Formula  Space group  System  Theory  Remark  Result
rubidium yttrium zinc telluride (RbYZnTe3)  Cmcm, #63  -  ML-r²SCAN+rVV10 and r²SCAN  -  wavenumber ν̃ of the most intense IR line 118 cm-1
Nb4W3Mo2  P-3m1  -  ML-DFT-r2SCAN  -  ε2 at 633 nm 24.4
platinum gallium silicide (PtGaSi)  Pnma, #62  -  ML-DFT-r2SCAN  -  net magnetization 0.000 μB per atom
barium mercury selenide (Ba2HgSe3)  Pnma, #62  at T = 300 K  ML-r²SCAN+rVV10  -  percentage share of four-phonon interactions in the scattering of heat-conducting phonons 8.3
magnesium rhodium silicide (MgRh6Si4)  P-6m2, #187  -  ML-DFT-r2SCAN  -  shear wave velocity 3.20 km s⁻¹
silver lithium titanium sulfide (Ag2Li2TiS4)  I-42m, #121  -  ML-DFT-r2SCAN  -  mean polar LO phonon energy 39.9 meV
Zr3Ti4Sc4 intermetallic  Immm, #71  -  ML-DFT-r2SCAN  -  Debye temperature (ΘD) 348 K
calcium silver bismuth antimonide (CaAg2BiSb)  P4/nmm, #129  -  ML-r²SCAN+rVV10  -  ε2 at 2 eV excluding the intraband (Drude) term 13.9
ordered TiIn0.5Ga0.5  P4/mmm, #123  -  ML-DFT-r2SCAN  -  resistivity scaling figure of merit ρλ for the best axis 10.9 ×10⁻¹⁶ Ω m²
CaSeF6  Cmme, #67  -  ML-DFT-r2SCAN  -  predicted minimum direct band gap 5.04 eV
Y2CrAlC  P4/mmm  -  ML-DFT-r2SCAN  -  ε2 at 0.5 eV excluding the intraband (Drude) term 21.2
AlSb/In0.25Ga0.75As0.75Sb0.25 heterojunction, (001) orientation, at the in-plane lattice constant of InP0.5625Sb0.4375  -  -  ML-HSE06 with spin–orbit coupling  -  predicted Eg(In0.25Ga0.75As0.75Sb0.25) 0.186 eV
Zr2MnIn intermetallic  P4/mmm, #123  -  ML-DFT-r2SCAN  -  volumetric mass density 7.24 g/cm³
barium aluminum chromium oxide (Ba5AlCr2O11)  Pnma, #62  -  ML-DFT-r2SCAN  -  predicted minimum direct band gap 0.52 eV
indium nitride (InN)  P63mc, #186  (20-21) slab  ML-DFT-r2SCAN  -  occupied surface-state level above the bulk VBM 0.193 eV
In0.0625Al0.9375N/GaN on Al0.35Ga0.65N(0001)  -  -  ML-HSE06 with spin–orbit coupling  -  predicted Eg(GaN) 3.27 eV
Na2NdTa2W3N11  Pna21, #33  -  ML-DFT-r2SCAN  -  volumetric mass density 8.29 g/cm³
AlCu12PdRh9 intermetallic  P4/mmm, #123  -  ML-DFT-r2SCAN  -  r.m.s. Fermi speed 3.33 ×10⁵ m/s
ZnGeAs2(110) [I-42d]/FeNi3(100) [Pm-3m] junction  -  -  ML-r²SCAN+rVV10  -  shortest interfacial contact distance 2.25 Å
BiSbO3  Pnma, #62  -  ML-DFT-r2SCAN  -  net magnetization 0.000 μB per atom
CaNbSbO6  P-31c  Fe on Nb's site  ML-DFT-HSE06  further charges may be stable  (+/0) charge transition level below the CBM 3.60 eV
Sc7Mn7In7GeS22  P3, #143  at T = 300 K  ML-DFT-r2SCAN  -  lattice thermal diffusivity αL 0.46 mm²/s
KMnCl3  P21/c  at 300 K  ML-r²SCAN+rVV10  -  κL at 100 nm grain size 0.65 W/m-K
K5Al3Se7  Pbcn  -  ML-r²SCAN+rVV10 shifted to the HSE06 gap  -  photovoltaic efficiency limit of a 0.5 μm film from direct optical transitions 0.2 %